Sr3GeO5 in C2
functional: ML-r2SCAN
electronic permittivity by r2SCAN: 3.26

C18H15NO6 in P-1
functional: ML-HSE06
electronic permittivity: 2.99